Estimates for ideal, clean interfaces

crystal; method; remark; work of separation [J/m²]
I4/mmm Pt2Si(100) on P4/nmm ThOS(001); ML-r2SCAN+rVV10; this method failed a lab check: work of separation; 1.1
cubic cobalt(II,III) oxide (110) on cubic boron arsenide (110); ML-r2SCAN+rVV10; -; 2
face-centered cubic actinium(111) on cubic FeCo(110); ML-r2SCAN+rVV10; -; 2.9
cubic hafnium carbide (100) on orthorhombic silver(III) oxide (010); ML-r2SCAN+rVV10; this method failed a lab check: work of separation; 5.5
hexagonal magnesium(10-11) on monoclinic Pt3Si(11-1); ML-r2SCAN+rVV10; -; 3.2
Imm2 SrSi6N8(010) on Fd-3m C(100); ML-r2SCAN+rVV10; -; 3.5
hcp erbium(0001) on tetragonal lanthanum copper oxyselenide (101); ML-r2SCAN+rVV10; this method failed a lab check: work of separation; 2.2
hexagonal magnesium(0001) on hexagonal palladium monotelluride (10-10); ML-r2SCAN+rVV10; -; 1.3
cubic LaRu2(100) on cubic lanthanum(111); ML-r2SCAN+rVV10; -; 3
tetragonal molybdenum disilicide (001) on cubic antiperovskite Ca3PN(110); ML-r2SCAN+rVV10; this method failed a lab check: work of separation; 1.2
tetragonal Ta5Ge3(110) on L12 ScRh3(100); ML-r2SCAN+rVV10; -; 5.5
Cmcm ScGe2(021) on P6422 TaSi2(0001); ML-r2SCAN+rVV10; -; 2.7
rhombohedral calcium carbonate (10-14) on tetragonal Ag2BaGeS4(110); ML-r2SCAN+rVV10; -; 0.5
Fd-3m TiW(111) [bcc (111)] on Fd-3m ZrW2(100); ML-r2SCAN+rVV10; -; 5.2
molybdenum monoboride (110) with a CuZn(110) overlayer; ML-r2SCAN+rVV10; this method has passed no lab check, and failed one on pairs that react; 3.1
Ca(111) on Ta2O5(100) (B-type pentoxide structure); ML-r2SCAN+rVV10; this method failed a lab check: a work of adhesion's change between two substrates; 1.8
hexagonal Hf3Al3C5(0001) on tetragonal titanium aluminide (001); ML-r2SCAN+rVV10; -; 3.8
rhombohedral Zr3O(10-11) on body-centered cubic molybdenum(110); ML-r2SCAN+rVV10; -; 3.6
Mo-ended trimolybdenum silicide (110) with a zinc(0001) overlayer; ML-r2SCAN+rVV10; this method has passed no lab check, and failed one on pairs that react; 3.8
full-Heusler Co2FeGa(111) on monoclinic Ta2Se3(10-1); ML-r2SCAN+rVV10; -; 1.7
hexagonal beryllium(0001) on orthorhombic indium monosulfide (101); ML-r2SCAN+rVV10; this method failed a lab check: work of separation; 1.1
P-6m2 LiPd(10-11) on P42/mnm GeO2(100); ML-r2SCAN+rVV10; this method failed a lab check: work of separation; 1.6
orthorhombic tin tungstate (010) on trigonal germanium dioxide (10-10); ML-r2SCAN+rVV10; -; 1.5
vanadium carbide (110) with a calcium(111) overlayer; ML-r2SCAN+rVV10; this method has passed no lab check, and failed one on pairs that react; 3.2